{"compound": "Im-3m Cr(111) on R-3 MgPSe3(0001)", "method": "ML-r2SCAN+rVV10 with HSE06 band edges", "remark": "this method failed a lab check", "n-type Schottky barrier height [eV]": 1.63}